Estimates, from a fitted model

Columns: ML-estimated lattice part of the thermal conductivity [W/mK]; ML-estimated mean atomic volume [Å³]; ML-estimated melting temperature T_m [K]
AlGaS3: 4.99 22 1292
Mg2YbP2 (P-3m1, #164): 4.68 21 1803
RuGe0.11Sb2Te0.89: 1.31 24 1188
FePtSi (Pnma): 3.52 13.3 1371
Ta0.81Co0.98Li0.02Sb: 2.87 17.5 1657
Nb0.81Co0.2Fe0.8Sb: 5.3 17.5 1639
MnP7Pd3 (P21/m, #11): 9.2 16.0 1238
Sr0.9118Ba0.0282Fe4Sb12.08 (Im-3, #204): 1.72 23 1143
Be2CaSb2: 7.5 22 1476
CuAsTe2: 1.65 25 718
Nb0.817CoSbPt0.043 (F-43m, #216): 3.61 17.6 1623
TiSe0.5S1.5: 1.88 19.8 1372
Sr3BSb3: 1.26 32 1297
Ti2Te2As: 4.87 23 1509
InCo2S3: 5.1 17.6 1266
NdCsSe2: 1.85 34 1668